Output of a DFT surrogate (not calculations):

PtCoO2 on BAs(001) by ML-r2SCAN meta-GGA → interfacial energy -2.23 J m-2
InGaP₂(001) with a pentatitanium trisilicide overlayer by ML-r2SCAN meta-GGA → interfacial energy 0.00 J m-2
aluminum phosphide (110) with an YIr₂ overlayer by ML-r2SCAN meta-GGA → interfacial energy 0.58 J m-2
6H-SiC(0001) with a tungsten mononitride overlayer by ML-r2SCAN meta-GGA → interfacial energy -0.65 J m-2
silicon(100) with a platinum monobismuthide overlayer by ML-r2SCAN meta-GGA → interfacial energy -0.11 J m-2
boron phosphide (110) with a Lu₃Si₅ overlayer by ML-r2SCAN meta-GGA → interfacial energy 0.85 J m-2
AlGaN₂(10-10) with an yttrium monoselenide overlayer by ML-r2SCAN meta-GGA → interfacial energy 0.19 J m-2
InAlAs₂(110) with a ZrNi₃ overlayer by ML-r2SCAN meta-GGA → interfacial energy 0.82 J m-2
HfSn on BeTe(001) by ML-r2SCAN meta-GGA → interfacial energy 0.52 J m-2
WIr on InAlP2(001) by ML-r2SCAN meta-GGA → interfacial energy 0.93 J m-2
aluminum arsenide (110) with a vanadium monoboride overlayer by ML-r2SCAN meta-GGA → interfacial energy 2.31 J m-2
3C-SiC(110) with an ytterbium overlayer by ML-r2SCAN meta-GGA → interfacial energy 1.30 J m-2
ZrRh3 on Si(111) by ML-r2SCAN meta-GGA → interfacial energy -1.30 J m-2
Zr5Pb3 on BAs(001) by ML-r2SCAN meta-GGA → interfacial energy 0.06 J m-2
diamond(110) with a Hf₅Si₃ overlayer by ML-r2SCAN meta-GGA → interfacial energy 3.59 J m-2
Nb3Pb on AlGaN2(0001) by ML-r2SCAN meta-GGA → interfacial energy 0.62 J m-2
SiGe(100) with an yttrium arsenide overlayer by ML-r2SCAN meta-GGA → interfacial energy 0.99 J m-2
InAlAs₂(001) with an erbium arsenide overlayer by ML-r2SCAN meta-GGA → interfacial energy 0.78 J m-2
AlGaSb₂(001) with a Pt₃Te₄ overlayer by ML-r2SCAN meta-GGA → interfacial energy 0.20 J m-2
InGaP₂(110) with a dicopper antimonide overlayer by ML-r2SCAN meta-GGA → interfacial energy 0.58 J m-2
3C-SiC(100) with a ZrGa₂ overlayer by ML-r2SCAN meta-GGA → interfacial energy 2.14 J m-2
α-Ga₂O₃(11-20) with a palladium silicide overlayer by ML-r2SCAN meta-GGA → interfacial energy 0.17 J m-2
aluminum nitride (10-10) with a cobalt monosilicide overlayer by ML-r2SCAN meta-GGA → interfacial energy 2.66 J m-2
zinc selenide (110) with an Er₃Si₅ overlayer by ML-r2SCAN meta-GGA → interfacial energy -0.57 J m-2